# A fitted model's guesses for possibly hypothetical materials (not first-principles results)

When (La₂O₃)₀.₃₂₅(SiO₂)₀.₄₁₁(HfO₂)₀.₂₆₅ glass is calculated with ML-r²SCAN+rVV10 (remark: a learned potential made the glass), the formation energy per atom is -3.56 eV atom⁻¹.